crystal & space group & system & functional & result \\
\hline
Sr5MgGa4 & P4/mmm & (103) surface & ML-r2SCAN & r²SCAN adsorption energy of O -2.24 eV \\
(11$\bar{2}$0) CoPd$_{2}$Be$_{15}$ surface & P3m1 & - & ML-RPBE & *OOH adsorption energy ΔE from RPBE 2.24 eV \\
($\bar{1}$ 1 1) Hf$_{17}$Cu$_{2}$Ge$_{8}$Bi$_{12}$ surface & P$\bar{1}$ & - & an ML model of the study of adsorption in HSE06 (starting from r2SCAN+rVV10's structures) & E$_{ads}$ of CO (HSE06) -1.58 eV \\
(11$\bar{2}$0) CoNi$_{2}$Si surface & R$\bar{3}$m & - & ML-RPBE & *CO adsorption energy ΔE from RPBE -1.66 eV \\
(01$\bar{1}$8) Zr$_{2}$Mn$_{3}$Ni surface & R$\bar{3}$m & - & ML-RPBE & E$_{ads}$(O) from RPBE -2.54 eV \\
ScSi$_{2}$ (scandium disilicide) & Cmcm & (1 0 0) surface plane & ML-RPBE & *OH adsorption energy ΔE from RPBE -1.45 eV \\
(1 1 1) NiBBi surface & P2$_{1}$/m & - & ML-r2SCAN & r²SCAN adsorption energy of H -0.20 eV \\
(1 0 1) Ba$_{3}$Ga$_{2}$O$_{6}$ surface & I4/mmm & - & an ML model of the study of adsorption in HSE06 (starting from r2SCAN's structures) & hybrid-DFT (HSE06) adsorption energy for *F 0.55 eV \\
MoNi20Zn2Ga6 & F-43m & (111) surface & an ML model of the study of adsorption in HSE06 (starting from r2SCAN+rVV10's structures) & E$_{ads}$ of CO (HSE06) -1.95 eV \\
Sc$_{2}$O$_{3}$ (scandium oxide) & I$\bar{4}$3d & (3 2 1) surface plane & an ML model of the study of adsorption in HSE06+D4 (starting from r2SCAN's structures) & adsorption energy of oxygen from HSE06 with the D4 dispersion correction 1.40 eV \\
V3Te4 & R-3m & (0001) surface & ML-RPBE & *CO adsorption energy ΔE from RPBE -0.21 eV \\
(0 0 1) DyNb$_{2}$Al$_{4}$ surface & I4/mmm & - & ML-RPBE & E$_{ads}$(N) from RPBE -1.68 eV \\